Surrogate-model predictions for known or invented materials (not simulated directly):

compound  symmetry  system  theory  remark  result
melt-quenched amorphous Sn0.67Si0.19Zn0.14O1.86  -  -  ML-r2SCAN+rVV10  a learned potential made the glass  elastic modulus 108 GPa
AlRu3Ti2  P4/mmm  (110) surface plane  ML-RPBE  -  H adsorption energy (RPBE) -0.81 eV
RaBe3O4  P-62c  (11-22) surface, from the bulk band edges  ML-HSE06  -  ionization potential 5.93 eV
CsC3N3Se3  C2/c  -  ML-HSE06  -  electronic part of the relative permittivity (εel) 3.65
BaLiO4  P2_1/c  T = 300 K  ML-r2SCAN+U  -  isotopically pure lattice thermal conductivity 1.73 W/m-K
NaGaOSe  Pmc21  -  ML-HSE06  -  estimated band-gap energy 3.25 eV
Sr4AsSe2  Cmcm  neutral selenium monovacancy (VSe), under selenium-rich conditions  ML-r2SCAN  -  defect formation energy 4.98 eV
Fe3Al deposited on a-SiO2  -  -  ML-r2SCAN  a learned potential made the glass; this method failed a lab check  effective workfunction Φ_eff 4.10 eV
melt-quenched amorphous La0.86Ti0.14O1.57  -  -  ML-r2SCAN with HSE06's shift  a learned potential made the glass; this method failed a lab check  estimated optical gap E_opt from Tauc extrapolation 4.68 eV
ZnAl2K3O10  I-42d  T = 300 K  ML-r2SCAN  -  isotopically pure lattice thermal conductivity 1.35 W/m-K
RuMnBaP2  I-4m2  (100) surface plane  ML-r2SCAN  -  vacuum work function 3.32 eV
B2 ErMg(100) with a tetragonal SrGa4(112) overlayer  -  -  ML-r2SCAN+rVV10  this method failed a lab check  work of separation 2.38 J/m2
GaInBaO4  P2_1/m  temperature: 300  ML-r2SCAN  -  r2SCAN-BTE orientationally averaged lattice thermal conductivity at 300 K in the isotopically pure limit 2.68 W/m-K
amorphous La45Cr34Zn11Hf10 oxynitride with 32% N  -  -  ML-r2SCAN+rVV10  a learned potential made the glass  elastic modulus 88 GPa
Cu2RbKCs4F12  C2/m  -  ML-r2SCAN and HSE06  -  static dielectric constant ε0 6.8
KUO3  Pm-3m  -  ML-r2SCAN+U  -  incompressibility 141 GPa
AlIr6Pb  P4/mmm  (112) surface plane  ML-RPBE  -  H adsorption energy (RPBE) -0.52 eV
GeSn2O6  C2/c  germanium self-interstitial (Ge_i), at the allowed chemical potentials that minimize its formation energy  ML-r2SCAN with HSE06 band edges  further charges may be stable  formation energy for EF in the middle of the band gap -0.91 eV
KTcO4 (potassium tetraoxotechnetate(VII))  I4_1/a  substitutional vanadium on the technetium site  ML-r2SCAN with HSE06 band edges  further charges may be stable  (+1/0) defect level above the top of the valence band 2.40 eV
La2MnAl32GaPd4  R-3m  (11-23) surface  ML-r2SCAN  -  vacuum work function 4.15 eV
fergusonite neodymium orthoniobate  -  -  ML-r2SCAN  without LO-TO splitting  maximum zone-center phonon frequency (no LO-TO splitting) 809 cm⁻¹
Ti3Au–Si(100) interface, with Se segregation  -  -  ML-r2SCAN with HSE06 band edges  this method failed a lab check  electron barrier height 0.29 eV
Pt4RuNi  P3m1  (10-11) surface plane  ML-RPBE  -  H adsorption energy (RPBE) -0.40 eV
HgKP  P4/nmm  -  ML-HSE06  -  electronic part of the relative permittivity (εel) 9.2
Sr3Rh4Au8I3  Cm  -  ML-r2SCAN  -  plasma frequency 2.12 eV
Ba5Mg3MnN7  Fm-3m  -  ML-r2SCAN  -  conduction-band effective mass 2.33 m_e
GaV3Te4O14F4  R3m  -  ML-HSE06  -  estimated band-gap energy 3.60 eV
Ac2Mg2As2WO13  P1  -  ML-r2SCAN  -  static dielectric constant ε0 13.2
Mo3ZnCdO8  P6_3mc  -  ML-r2SCAN  -  conduction-band effective mass 8.0 m_e
melt-quenched amorphous SiAlYLaOxNy (Si:Al:Y:La = 63:25:8:4, O:N = 94:6)  -  -  ML-HSE06  a learned potential made the glass  estimated electronic band gap taking tail states into account 5.14 eV
Y2Mn3Al  R-3m  -  ML-r2SCAN  -  intrinsic resistivity at 300 K 70 micro-ohm cm
SbSe2  Pnna  -  ML-HSE06  -  electronic part of the relative permittivity (εel) 12.7